Estimated by a model fitted to DFT

According to ML-estimated r²SCAN+rVV10, Nd$_2$O$_2$Se(0001) covered by TaN(10$\bar{1}$0) (P$\bar{6}$2m) (remark: this method failed a lab check: work of separation) has a work of separation (WoS) of 2.2 J/m2.
According to ML-estimated r²SCAN+rVV10, I4/mmm Ba2ZrO4(001) on F-43m AlSb(100) has a work of separation (WoS) of 1.4 J/m2.
At the ML-estimated r²SCAN+rVV10 level, ScAuSn(100) covered by SrSe(100) shows a work of separation (WoS) of 1.2 J/m2.
According to ML-estimated r²SCAN+rVV10, F-43m ScPtSb(110) on F-43m GaSb(110) has a work of separation (WoS) of 1.9 J/m2.
According to ML-estimated r²SCAN+rVV10, PtAs$_2$(110) covered by CoAl(110) (remark: this method failed a lab check: work of separation) has a work of separation (WoS) of 2.4 J/m2.
At the ML-estimated r²SCAN+rVV10 level, Ti$_2$AlN(0001) covered by YPt$_2$(100) shows a work of separation (WoS) of 4.1 J/m2.
According to ML-estimated r²SCAN+rVV10, NbRh$_3$(100) covered by Ni$_3$Sn$_4$(001) has a work of separation (WoS) of 3.7 J/m2.
At the ML-estimated r²SCAN+rVV10 level, ZnGeAs$_2$(110) covered by ZrOS(110) shows a work of separation (WoS) of 1.1 J/m2.
At the ML-estimated r²SCAN+rVV10 level, Tl(0001) covered by SrRuO$_3$(010) shows a work of separation (WoS) of 1.3 J/m2.
At the ML-estimated r²SCAN+rVV10 level, the cubic Tl₂PtCl₆ (111)/rhombohedral GaGeTe (0001) interface shows a work of separation (WoS) of 0.3 J/m2.
At the ML-estimated r²SCAN+rVV10 level, Rh(001) on Ti-ended Ti2SnC(0001) (211 MAX structure) (remark: this method has passed no lab check, and failed one on pairs that react) shows an interfacial cleavage energy of 6.3 J/m2.
At the ML-estimated r²SCAN+rVV10 level, KBr(100) covered by NdPdBi(110) shows a work of separation (WoS) of 0.5 J/m2.
At the ML-estimated r²SCAN+rVV10 level, Fd-3m LiGa(110) on Im-3m V(100) shows a work of separation (WoS) of 2.5 J/m2.
According to ML-estimated r²SCAN+rVV10, TiSi$_2$(001) (Cmcm) covered by HfSi$_2$(021) has a work of separation (WoS) of 2.2 J/m2.
At the ML-estimated r²SCAN+rVV10 level, MgS(100) covered by MgSc$_2$S$_4$(100) shows a work of separation (WoS) of 0.7 J/m2.
According to ML-estimated r²SCAN+rVV10, Cmcm YGe3(010) on Pnma ZrGe(110) has a work of separation (WoS) of 2.4 J/m2.